However they are worded, all statements below give machine-learned estimates of the named method's results, not calculations or measurements. Some random noise has been added.

If ML-predicted DFT (r2SCAN) is used for Pt3Sn(111)/PbO(001) (litharge type) with 7.6e14 atoms/cm² of Cl between film and substrate (remark: not checked against measurements), the resulting relaxed work of separation (impurity left on the energetically preferred surface) is 0.2 J/m².
Our ML-predicted hybrid DFT (HSE06) estimate of the binding energy (positive if they attract) (between neutral defects) for a copper–tin defect pair (Cu_Si–Sn_Si) in zinc blende Si0.5Ge0.5 (ordered alloy) is about 0.6 eV.
For the hydrogen–rhenium complex (H$_{i}$–Re$_{Si}$) in zinc blende SiGe (ordered mixed crystal), ML-predicted hybrid DFT (HSE06) gives the binding energy of the complex (positive means attraction) for neutral defects as 1.89 eV.
Q: What is the ML-predicted hybrid DFT (HSE06) binding energy (positive if they attract) (between neutral defects) for a defect pair of substitutional Ba and Mn in an interstitial position ($\mathrm{Ba_{Si}}$–$\mathrm{Mn_{i}}$) in Si? A: 2.4 eV.
The ML-predicted hybrid DFT (HSE06) functional places the pair binding energy for neutral pair from neutral constituents (energy cost of separating the pair) for Be on W's site next to interstitial Nb in 2H-WS2 (P63/mmc) at 5.62 eV.
Q: What is the ML-predicted DFT (r2SCAN) interface segregation energy (referenced to the dopant inside the semiconductor, negative if the best interface site attracts it) for C at an interstitial site where a-Lu2O3 meets Ge(001) (remark: an idealized interface; a learned potential made the glass)? A: -1.4 eV.
Within ML-predicted r²SCAN+rVV10, the work of separation (relaxed, with the impurity staying on whichever surface gives the lower energy) for a film of Pt(111) on InTaO4(-111) (wolframite type) with a sheet density of 4.9e14 O atoms per cm² at the interface (remark: this method failed a lab check: a work of adhesion's change between two substrates) comes to 0.79 J/m².
Checked the ML-predicted hybrid DFT (HSE06) binding energy E_b for neutral defects (positive = bound) for a Cr–Li defect pair (Cr_Si–Li_Ge) in zincblende Si0.5Ge0.5 (an ordered alloy) and got 2.0 eV.
The entry for LaAlO3(10-14) (rhombohedral perovskite type) covered first with H at a dose of 1.4e15 cm^-2 and then with Ag(111) (remark: this method failed a lab check: a work of adhesion's change between two substrates) records the ML-predicted r²SCAN+rVV10 impurity-modified work of separation as 0.9 J/m².
